Surrogate-model predictions

ML-r2SCAN+rVV10 run on fluorite-type DyH₂(110)/orthorhombic TaNi₃(010) finished: work of separation = 3 J/m²
ML-r2SCAN+rVV10 run on orthorhombic Ru₂Si(001)/orthorhombic GeAsSe(001) (remark: this method failed a lab check: work of separation) finished: work of separation = 1.5 J/m²
ML-r2SCAN+rVV10 run on I4/mcm CoSn2(101) on Fm-3m NbN(100) finished: work of separation = 1.4 J/m²
ML-r2SCAN+rVV10 run on I4/mmm Mn2Au(001) on I41/a SrMoO4(001) (remark: this method failed a lab check: work of separation) finished: work of separation = 1.2 J/m²
ML-r2SCAN+rVV10 run on α2-Ti₃Al(101̄0)/orthorhombic Si₂N₂O(100) (remark: this method failed a lab check: work of separation) finished: work of separation = 4.2 J/m²
ML-r2SCAN+rVV10 run on cubic CoSi(110)/cubic Ir(100) finished: work of separation = 4.6 J/m²
ML-r2SCAN+rVV10 run on B1 KI(110)/orthorhombic ScAlO₃(100) finished: work of separation = 0.8 J/m²
ML-r2SCAN+rVV10 run on L10 MnPt(001)/hexagonal MoSe₂(0001) (remark: this method failed a lab check: work of separation) finished: work of separation = 1.2 J/m²
ML-r2SCAN+rVV10 run on cubic Laves phase NdPt₂(110)/fcc Rh(100) finished: work of separation = 4 J/m²
ML-r2SCAN+rVV10 run on tetragonal TiAl(101)/orthorhombic YSi(001) finished: work of separation = 2.2 J/m²
ML-r2SCAN+rVV10 run on Tl(0001)/polar orthorhombic hafnia-type HfO₂(100) stack (remark: this method failed a lab check: a work of adhesion's change between two substrates) finished: work of separation = 0.5 J/m²
ML-r2SCAN+rVV10 run on cubic HfW₂(100)/bct Pa(101) finished: work of separation = 4.7 J/m²